crystal, symmetry, functional, result
RbHgBr3, #62, ML-r2SCAN, mass per unit volume 5.16 g/cc
Mg3Cu2Zn, #123, ML-r2SCAN, imaginary part of the dielectric constant due to interband transitions at 1.5 eV 33.9
La4NiAl12, #229, ML-r2SCAN, Poisson's ratio ν 0.187
Mn4PdGaAl2, #166, ML-r2SCAN, elastic modulus c13 39 GPa
Ba9La6Ti2Hg3Pd12Au6, #115, ML-r2SCAN, cohesive energy 3.94 eV/atom
AuSiF6, C2/m, ML-r2SCAN+U+rVV10 shifted to the HSE06 gap, Abbe value 24.4
LaNb2O6, #12, ML-r2SCAN, Poisson's ratio ν 0.315
Ba2CaAu, P4/mmm, ML-r2SCAN, elastic modulus c33 30 GPa